Calculated results with some random noise added

1. m-ZrO2, F occupying one O site adjacent to a single La atom replacing Zr: approximate HSE06 stabilization energy of the pair in F_O(+1) + La_Zr(0) → F_O–La_Zr(+1) 0.65 eV